Surrogate-model predictions

According to surrogate r2SCAN, vanadium hopping between interstitial positions in β-Ga$_2$O$_3$ (space group C2/m) (q=+5) has a migration barrier of 1.14 eV. At the ML-estimated r2SCAN level, Sb hopping between interstitial positions in zinc-blende BAs (space group F$\bar{4}$3m) (q=-1) shows a migration barrier of 1.49 eV. At the ML-estimated HSE06 level, W migration by the interstitial mechanism in Cu2O (space group Pn-3m) (cuprite, charge +1) shows a migration barrier of 0.98 eV. At the ML-estimated HSE06 level, diffusion of Zr-site In via Zr vacancies in tetragonal ZrO$_2$ (space group P4$_2$/nmc) (q=-5) shows a migration barrier of 2.76 eV. According to ML-estimated HSE06, La hopping between interstitial positions in bixbyite Sc$_2$O$_3$ (space group Ia$\bar{3}$) (q=+3) has a migration barrier of 2.31 eV. According to ML-estimated r2SCAN, diffusion of N-site Ag via N vacancies in rock-salt ZrN (space group Fm$\bar{3}$m) has a migration barrier of 3.75 eV. At the ML-predicted r2SCAN level, W hopping between interstitial positions in α-quartz GeO$_2$ (space group P3$_1$21) (q=+1) shows a migration barrier of 1.23 eV. At the ML-HSE06 level, I migration by the vacancy mechanism in SiC (space group P63mc) (4H, on Si's site, paired with a vacancy of Si, charge -2) shows a migration barrier of 4.12 eV.